Surrogate-model predictions

Calculations on Fe on Al's site next to Sc on Al's site in wurtzite AlN (space group P63mc) with ML-predicted HSE06 (remark: shallow levels aren't counted) yield a (+1/0) defect level above the top of the valence band of 0.49 eV. With ML-HSE06, we obtain for a pair made of Nb substituting for Hf and an O vacancy in ferroelectric orthorhombic hafnia (remark: shallow levels aren't counted) a (-3/-4) defect level above the top of the valence band of 5.62 eV. With ML-HSE06, we obtain for W on Hf's site next to interstitial Cr in HfZrO4 (space group Pc) (an ordered alloy) (remark: shallow levels aren't counted) a (-2/-3) defect level above the top of the valence band of 4.97 eV. Calculations on a pair made of Ca substituting for Zr and S substituting for O in monoclinic zirconium dioxide with ML-estimated HSE06 (remark: shallow levels aren't counted) yield a (+2/0) defect level above the top of the valence band of 1.89 eV. Calculations on a pair made of B substituting for C and an interstitial Co atom in zinc-blende silicon carbide with ML-estimated HSE06 (remark: shallow levels aren't counted) yield a (+2/+1) defect level above the top of the valence band of 0.26 eV. With surrogate HSE06, we obtain for a pair made of Fe substituting for Zn and Li substituting for Zn in zincite (zinc(II) oxide) (remark: shallow levels aren't counted) a (0/-1) defect level above the top of the valence band of 2.35 eV. With estimated HSE06, we obtain for a pair made of Al substituting for Mo and As substituting for S in 2H-molybdenum disulphide (space group P63/mmc) (remark: shallow levels aren't counted) a (-2/-3) defect level above the top of the valence band of 1.11 eV. With estimated HSE06, we obtain for a pair made of La substituting for Ga and Sb substituting for Ga in wurtzite gallium(III) nitride (space group P63mc) (remark: shallow levels aren't counted) a (+2/+1) defect level above the top of the valence band of 3.2 eV. Calculations on Ba on Al's site next to Mg on Al's site in alpha-Al2O3 (space group R-3c) with surrogate HSE06 (remark: shallow levels aren't counted) yield a (+1/0) defect level above the top of the valence band of 0.88 eV.